Machine-learned estimates follow: all values approximate what the named method would give, and none is a calculation or measurement. Some random noise has been added.

For a system consisting of TeO2(101) (paratellurite structure) coated with In(101), with Si at 1.22 monolayer coverage at the boundary (remark: this method failed a lab check: a work of adhesion's change between two substrates), the ML-estimated r2SCAN+rVV10 interfacial work of separation is about 1.0 J/m².
The relaxed work of separation for an overlayer of W(110) on TiSi-ended Ti5Si3(10-11) (Mn5Si3 structure) with 3.3e14 atoms/cm² of S at the buried interface (remark: this method has passed no lab check, and failed one on pairs that react), according to ML-estimated r2SCAN+rVV10, is about 3.6 J/m2.
Here the interfacial work of separation for the Sn(100)/rock salt-type ZrN(110) interface with 9.6 atoms/nm² of C (remark: not checked against measurements) is given by ML-estimated r2SCAN as about 1.0 J/m2.
We consider the Ag(001)-on-HfC(001) (rock salt structure) interface carrying 2.8 N atoms per square nanometre (remark: this method has passed no lab check, and failed one on pairs that react), for which the ML-estimated r2SCAN+rVV10 impurity-modified work of separation is about 1.56 J/m2.
Checked the ML-estimated r2SCAN+rVV10 relaxed adhesion energy (work per area to split the interface, minimized over which surface keeps the impurity) for the Pt(111)/tetragonal zirconia-type ZrO2(001) junction incorporating S at an areal density of 7.7 nm^-2 (remark: this method failed a lab check: a work of adhesion's change between two substrates) and got 0.52 J/m².
The relaxed work of separation (cost per unit area of detaching the film, with the impurity on the more favourable face) for corundum-type Ga2O3(11-20) covered first with 9.1 atoms of Cl per square nanometre and then with Rh(001) (remark: this method failed a lab check: a work of adhesion's change between two substrates), according to ML-estimated r2SCAN+rVV10, is 0.4 J/m2.
Here the relaxed separation energy per unit area for AlN(10-10) (wurtzite structure) covered first with an amount of B equivalent to 1/4 ML and then with Al(111) (remark: not checked against measurements) is given by ML-estimated r2SCAN as 1.8 J/m2.
Entry for Ag(111) on tetragonal zirconia-type ZrO2(001) with 0.61 ML of B trapped beneath the film (remark: not checked against measurements): ML-estimated r2SCAN relaxed film-substrate work of separation = 0.61 J/m².
Result for Pb(111) on ZrO2(-111) (baddeleyite structure) with 1.3e15 S atoms per square centimetre between them (remark: not checked against measurements), ML-estimated r2SCAN level, interfacial work of separation (both surfaces relaxed, impurity retained by the one that binds it more strongly): 0.2 J/m2.
Evaluating the film-substrate work of separation (including relaxation, with the impurity remaining on the surface where it is more stable) for the CuAu(101)/rock salt-type NaF(001) stack with a sheet density of 2.4e14 C atoms per cm² between the layers (remark: this method failed a lab check: a work of adhesion's change between two substrates) with ML-estimated r2SCAN+rVV10 gives about 0.6 J/m2.
For orthorhombic perovskite-type LaScO3(010) covered first with F at 0.43 monolayer coverage and then with Bi(0001) (remark: this method failed a lab check: a work of adhesion's change between two substrates), we find the ML-estimated r2SCAN+rVV10 relaxed work of separation to be 0.67 J/m2.
